Output of a DFT surrogate for materials that may not exist (not first-principles results):

ML-HSE06 + SOC run on interface of InGaP (50% In) with GaAsP (31.25% P) grown on InP(001) (remark: this method failed a lab check) finished: electron barrier from the first layer into the second = -0.12 eV